TaC2    ML-estimated C33    683 GPa